{"formula": "La2RhRuO8", "sg": "Ccce, #68", "xc": "ML-HSE", "electronic part of the relative permittivity (ε_el)": 7.40}
{"formula": "K2NaYH2Cl4", "sg": "P-1, #2", "xc": "ML-HSE", "electronic part of the relative permittivity (ε_el)": 2.60}
{"formula": "KScGe2O6", "sg": "C2/c, #15", "xc": "ML-HSE", "electronic part of the relative permittivity (ε_el)": 3.11}
{"formula": "CaLaAgSeS2", "sg": "Pnma, #62", "xc": "ML-r²SCAN", "electronic contribution to the dielectric constant from r2SCAN": 6.49}
{"formula": "CsNiHgF5", "sg": "Imma", "xc": "ML-r2SCAN+U and HSE06", "electronic part of the relative permittivity (ε_el)": 2.50}
{"formula": "ScBiAl2O6", "sg": "Pm, #6", "xc": "ML-HSE06, on the structure from r2SCAN", "optical dielectric constant ε_∞ calculated with HSE06": 4.50}
{"formula": "La3FeO6", "sg": "Cmc21, #36", "xc": "ML-r²SCAN", "electronic part of the relative permittivity (ε_el)": 4.33}
{"formula": "MgMn3Zn2F18", "sg": "P21/c", "xc": "ML-r2SCAN+U and HSE06", "electronic part of the relative permittivity (ε_el)": 2.59}
{"formula": "tellurium(VI) oxide (TeO3)", "sg": "R3, #146", "xc": "ML-HSE", "electronic part of the relative permittivity (ε_el)": 4.08}
{"formula": "Si2Ge3B3As2O15", "sg": "P21/c", "xc": "ML-HSE06, on the structure from r2SCAN", "optical dielectric constant ε_∞ calculated with HSE06": 2.88}
{"formula": "AuHg2LaTe4", "sg": "I-4, #82", "xc": "ML-r²SCAN", "electronic part of the relative permittivity (ε_el)": 13.4}
{"formula": "Y4MgV3O12", "sg": "P-1, #2", "xc": "ML-HSE", "electronic part of the relative permittivity (ε_el)": 4.67}
{"formula": "Y2VTeS3", "sg": "I-42m", "xc": "ML-r²SCAN", "electronic contribution to the dielectric constant from r2SCAN": 8.4}
{"formula": "CuGaOS", "sg": "P21/c", "xc": "ML-HSE", "electronic part of the relative permittivity (ε_el)": 4.99}
{"formula": "Mg2La2Se4S", "sg": "P-3m1, #164", "xc": "ML-HSE", "electronic part of the relative permittivity (ε_el)": 6.17}
{"formula": "Sc2SiSe4(CSe3)", "sg": "P-1", "xc": "ML-HSE", "electronic part of the relative permittivity (ε_el)": 6.38}